Within ML-r2SCAN+rVV10, Li4 Sb4 Sc3 (Immm, #71) is found to have an elastic constant (C44) of 31.5 GPa. Within ML-r2SCAN+rVV10, La6SnAs2Te3 (C2/m) is found to have a formation energy with spin-orbit coupling of -1.75 eV/atom. Within ML-DFT (r2SCAN), MnThSe3 (Cmcm) is found to have an elastic constant (C44) of 29.6 GPa. Ga3 O4 (Pbam, #55) was studied in ML-DFT (r2SCAN), where its vibrational free energy (298 K) equals 39 meV/atom. Gd1 I6 Li1 Na2 (C2, #5) was studied in ML-r2SCAN+rVV10 and r2SCAN, where its largest longitudinal g equals 64 mV m/N. HfTi5N5 (C2/m) was studied in ML-DFT (r2SCAN), where its Young's modulus equals 372 GPa. Bi3 Sn3 Th2 (Pmmm, #47) was studied in ML-r2SCAN+rVV10, where its permittivity at 633 nm (ε2) equals 21.8. Br4 Ca1 Cs1 Rb1 (I4mm, #107) was studied in ML-r2SCAN + SOC, where its valence spin splitting coefficient α equals 0.0933 eV Å.